Estimated by a model fitted to DFT

formula; system; theory; neutral binding energy [eV]
4H-SiC; nearest-neighbor pair of interstitial Li and an As_Si substitution; estimated HSE06; 1.06